Machine-learning estimates, not calculations

When interstitial Co next to interstitial Cu in monoclinic HfO2 is calculated with ML-estimated HSE06 (remark: shallow levels aren't counted), the position of the +4/+3 level above the VBM is 1.87 eV.